Machine-learning estimates (not calculations).

film of magnesium titanate (01-12) on Ba3Nb2O8(01-15)
functional: ML-r²SCAN+rVV10 with HSE06 band edges
valence offset (film less substrate): 0.28 eV

LaTa2O5N (P2_1, #4)
functional: an ML model of a calculation of effective masses (r²SCAN on HSE06's structure, without spin-orbit coupling)
mean hole mass: 3.4 mₑ